Pt(111) on CaO(110) (rock salt structure) by ML-r²SCAN+rVV10 (remark: this method failed a lab check) → W_sep 1.82 J/m^2
CuZn(110) on SnO2(100) (rutile structure) by ML-r²SCAN+rVV10 (remark: this method failed a lab check) → W_sep 1.32 J/m^2
Rh(001)/RhSi(001) stack by ML-r²SCAN+rVV10 (remark: this method failed a lab check) → W_sep 4.59 J/m^2
Cu(001)/V₂O₅(001) stack by ML-r²SCAN+rVV10 (remark: this method failed a lab check) → W_sep 1.14 J/m^2
Li(110) on Ta-ended TaN(0001) (ε-TaN structure) by ML-r²SCAN+rVV10 (remark: this method failed a lab check) → W_sep 2.71 J/m^2
Ir(111) on Nb-ended Nb2AlC(0001) (211 MAX structure) by ML-r²SCAN+rVV10 (remark: this method failed a lab check) → W_sep 6.32 J/m^2
Rh(111)/MgB-ended MgB₂(101̄4) stack by ML-r²SCAN+rVV10 (remark: this method failed a lab check) → W_sep 3.78 J/m^2
Os(0001)/NaF(001) stack by ML-r²SCAN+rVV10 (remark: this method failed a lab check) → W_sep 0.42 J/m^2
Rh(111)/Mg-ended KMgF₃(001) stack by ML-r²SCAN+rVV10 (remark: this method failed a lab check) → W_sep 0.63 J/m^2
Fe(110)/tetragonal zirconia-structured HfO₂(001) stack by ML-r²SCAN+rVV10 (remark: this method failed a lab check) → W_sep 1.79 J/m^2
Ir(111) on Ti-ended Ti5Si3(0001) (Mn5Si3 structure) by ML-r²SCAN+rVV10 (remark: this method failed a lab check) → W_sep 5.09 J/m^2
Rh(001)/OsO₂(101) stack by ML-r²SCAN+rVV10 (remark: this method failed a lab check) → W_sep 3.03 J/m^2
Zn(0001) on Na2O(111) (antifluorite structure) by ML-r²SCAN+rVV10 (remark: this method failed a lab check) → W_sep 0.62 J/m^2
Co(0001)/CaO(110) stack by ML-r²SCAN+rVV10 (remark: this method failed a lab check) → W_sep 1.67 J/m^2
Pt(001)/Pd₂Si(101̄1) stack by ML-r²SCAN+rVV10 (remark: this method failed a lab check) → W_sep 3.59 J/m^2
Pb(111)/TaB(111) stack by ML-r²SCAN+rVV10 (remark: this method failed a lab check) → W_sep 1.82 J/m^2